# Machine-learning estimates (not calculations)

[ML-r2SCAN+rVV10 with HSE06 band edges] Zr3Al2Te3Pb3S9 (Pnma), V_Zr, in the growth that favours it most (remark: further charges may be stable): formation energy with Fermi level in mid gap = 1.72 eV